Values estimated by a neural network for materials that may not exist:

We ran an ML model of a dielectric-dependent hybrid+SOC on the interface of SrZr$_x$Ti$_{1-x}$O$_3$ (x = 0.5) with NaSbO$_3$, coherently strained to (001)-oriented LaScO$_3$ (remark: this method failed a lab check) and found that its barrier height for holes going from SrZr$_{0.5}$Ti$_{0.5}$O$_3$ to NaSbO$_3$ is 0.30 eV.